Estimated by a model fitted to DFT

surrogate DFT-HSE06 gives C on O's site next to interstitial Li in Cu2O (space group Pn-3m) (remark: shallow levels aren't counted) a trap depth E_c − E_t (0/+) of 1.75 eV.
ML-estimated DFT-HSE06 gives Mg on W's site next to interstitial Fe in 2H-WS2 (space group P63/mmc) (remark: shallow levels aren't counted) a trap depth E_c − E_t (0/+) of 1.4 eV.
surrogate DFT-HSE06 predicts that a manganese–carbon defect pair (Mn_{Zr}–C_{Zr}) in monoclinic zirconium dioxide (remark: shallow levels aren't counted) has a trap depth E_c − E_t (5-/4-) of 0.18 eV.
ML-DFT-HSE06 gives Sr on Zn's site next to W on Zn's site in zinc-blende ZnS (space group F-43m) (remark: shallow levels aren't counted) a trap depth E_c − E_t (2-/-) of 0.08 eV.
ML-estimated DFT-HSE06 predicts that a silicon–indium defect pair (Si_{N}–In_{Al}) in wurtzite aluminum nitride (space group P6_3mc) (remark: shallow levels aren't counted) has a trap depth E_c − E_t (3+/4+) of 5.26 eV.
ML-estimated DFT-HSE06 gives a nitrogen–yttrium defect pair (N_{i}–Y_{Al}) in alpha-aluminum oxide (remark: shallow levels aren't counted) a trap depth E_c − E_t (+/2+) of 6.64 eV.
surrogate DFT-HSE06 predicts that a zirconium–niobium defect pair (Zr_{Si}–Nb_{Hf}) in hafnium orthosilicate (space group I4_1/amd) (remark: shallow levels aren't counted) has a trap depth E_c − E_t (3-/2-) of 0.39 eV.
ML-estimated DFT-HSE06 predicts that As on O's site next to As on Si's site in α-quartz SiO2 (space group P3221) (remark: shallow levels aren't counted) has a trap depth E_c − E_t (0/+) of 5.36 eV.
ML-DFT-HSE06 predicts that interstitial Na next to interstitial vanadium (V, which isn't a vacancy) in diamond cubic Si (space group Fd-3m) (remark: shallow levels aren't counted) has a trap depth E_c − E_t (0/+) of 0.22 eV.
ML-DFT-HSE06 predicts that a magnesium–gallium defect pair (Mg_{Si}–Ga_{N}) in β-silicon nitride (remark: shallow levels aren't counted) has a trap depth E_c − E_t (-/0) of 2.95 eV.
surrogate DFT-HSE06 gives O on C's site next to interstitial Cu in 4H-SiC (space group P63mc) (remark: shallow levels aren't counted) a trap depth E_c − E_t (-/0) of 0.11 eV.
ML-estimated DFT-HSE06 predicts that a lithium–selenium defect pair (Li_{i}–Se_{As}) in cubic boron arsenide (space group F-43m) (remark: shallow levels aren't counted) has a trap depth E_c − E_t (0/2+) of 0.75 eV.
ML-estimated DFT-HSE06 predicts that a copper–molybdenum defect pair (Cu_{i}–Mo_{Ga}) in β-gallium(III) oxide (space group C2/m) (remark: shallow levels aren't counted) has a trap depth E_c − E_t (3+/4+) of 2.84 eV.
ML-DFT-HSE06 predicts that a magnesium–iron defect pair (Mg_{Hf}–Fe_{Hf}) in ferroelectric orthorhombic hafnia (remark: shallow levels aren't counted) has a trap depth E_c − E_t (0/+) of 5.32 eV.
ML-predicted DFT-HSE06 predicts that B on Zr's site next to Y on Zr's site in HfZrO4 (space group Pc) (an ordered alloy) (remark: shallow levels aren't counted) has a trap depth E_c − E_t (2-/0) of 4.17 eV.
ML-DFT-HSE06 predicts that a hydrogen–indium defect pair (H_{i}–In_{Ce}) in ceria (cerium dioxide) (remark: shallow levels aren't counted) has a trap depth E_c − E_t (0/+) of 2.97 eV.